Surrogate-model predictions

the SrAs(10$\bar{1}$0)/germanium nitride (10$\bar{1}$0) interface was studied in estimated r2SCAN+rVV10, where its work of separation equals 2.9 J/m².
Within estimated r2SCAN+rVV10, the titanium(10$\bar{1}$1)/yttrium phosphide (100) interface is found to have a work of separation of 2.5 J/m².
P-3m1 ZrS2(0001) on Fd-3m C(100) was studied in estimated r2SCAN+rVV10, where its work of separation equals 1.8 J/m².
the LuIr$_{2}$(100)/zinc oxide (10$\bar{1}$0) interface was studied in estimated r2SCAN+rVV10 (remark: this method failed a lab check: work of separation), where its work of separation equals 2.9 J/m².
Fd-3m LuRh2(110) on I4/m Hf5Te4(100) was studied in estimated r2SCAN+rVV10, where its work of separation equals 2 J/m².
Within estimated r2SCAN+rVV10, the platinum diselenide (0001)/strontium orthotitanate (001) interface (remark: this method failed a lab check: work of separation) is found to have a work of separation of 0.4 J/m².
the LaRh$_{2}$(111)/sodium sulfide (111) interface was studied in estimated r2SCAN+rVV10 (remark: this method failed a lab check: work of separation), where its work of separation equals 0.9 J/m².
the rubidium bromide (100)/SrZn$_{2}$P$_{2}$(0001) interface was studied in estimated r2SCAN+rVV10, where its work of separation equals 0.4 J/m².
the Zr$_{2}$Ni(110)/sodium telluride (111) interface was studied in estimated r2SCAN+rVV10 (remark: this method failed a lab check: work of separation), where its work of separation equals 1.2 J/m².
Within estimated r2SCAN+rVV10, chromium(110) on top of Mo-ended trimolybdenum silicide (110) (remark: this method has passed no lab check, and failed one on pairs that react) is found to have a work of separation of 4.5 J/m².
the TiTc(110)/VTc(110) interface was studied in estimated r2SCAN+rVV10, where its work of separation equals 6.5 J/m².
Within estimated r2SCAN+rVV10, R-3m Sb(0001) on R-3m RbSmO2(0001) (remark: this method failed a lab check: work of separation) is found to have a work of separation of 0.3 J/m².
Within estimated r2SCAN+rVV10, Fd-3m NdPt2(110) on Pm-3n Nb3Sn(110) is found to have a work of separation of 4.8 J/m².
Within estimated r2SCAN+rVV10, the MnIr(101)/rhenium(10$\bar{1}$1) interface is found to have a work of separation of 5 J/m².
the SmSI(0001)/lutetium tantalate (010) interface was studied in estimated r2SCAN+rVV10, where its work of separation equals 0.2 J/m².
Within estimated r2SCAN+rVV10, the niobium monoboride (111)/VIr$_{3}$(110) interface is found to have a work of separation of 6.5 J/m².
Within estimated r2SCAN+rVV10, I4/mcm Hf2Ge(211) on Cmcm NiB(010) is found to have a work of separation of 3.4 J/m².
the Nb$_{2}$AlC(10$\bar{1}$0)/aluminum phosphide (110) interface was studied in estimated r2SCAN+rVV10 (remark: this method failed a lab check: work of separation), where its work of separation equals 1.3 J/m².
the iron diphosphide (010)/strontium bismuth tantalate (100) interface was studied in estimated r2SCAN+rVV10, where its work of separation equals 1.5 J/m².
the Ti$_{5}$Se$_{4}$(100)/PtSb(10$\bar{1}$0) interface was studied in estimated r2SCAN+rVV10, where its work of separation equals 0.6 J/m².
the magnesium(0001)/Pd$_{3}$Sn(111) interface was studied in estimated r2SCAN+rVV10, where its work of separation equals 2.4 J/m².
Within estimated r2SCAN+rVV10, the potassium bismuthide (0001)/calcium sulfate (100) interface is found to have a work of separation of 0.5 J/m².
Within estimated r2SCAN+rVV10, the neodymium monosulfide (100)/gold(111) interface is found to have a work of separation of 1.8 J/m².
the discandium carbide (0001)/Ba$_{3}$Nb$_{2}$O$_{8}$(0001) interface was studied in estimated r2SCAN+rVV10 (remark: this method failed a lab check: work of separation), where its work of separation equals 0.6 J/m².
Within estimated r2SCAN+rVV10, the bismuth(0001)/hexagonal zinc sulfide (0001)A interface (remark: this method failed a lab check: work of separation) is found to have a work of separation of 0.3 J/m².
Within estimated r2SCAN+rVV10, P63/mmc Be(0001) on Fm-3m PtIn2(111) is found to have a work of separation of 1.7 J/m².
the dicobalt silicide (100)/nickel germanide (011) interface was studied in estimated r2SCAN+rVV10, where its work of separation equals 3.6 J/m².
Within estimated r2SCAN+rVV10, the YMg(100)/LaPt$_{2}$(110) interface is found to have a work of separation of 3.5 J/m².
Within estimated r2SCAN+rVV10, the c-BN(110)/hexagonal zinc sulfide (10$\bar{1}$0) [4H polytype] interface is found to have a work of separation of 0.5 J/m².
Within estimated r2SCAN+rVV10, the ErMg(111)/BaMg$_{2}$Sb$_{2}$(0001) interface (remark: this method failed a lab check: work of separation) is found to have a work of separation of 1.5 J/m².
Within estimated r2SCAN+rVV10, the Co$_{2}$FeAl(100)/copper germanium telluride (010) interface is found to have a work of separation of 2.2 J/m².
Within estimated r2SCAN+rVV10, the aluminum(100)/diiridium phosphide (111) interface is found to have a work of separation of 3.8 J/m².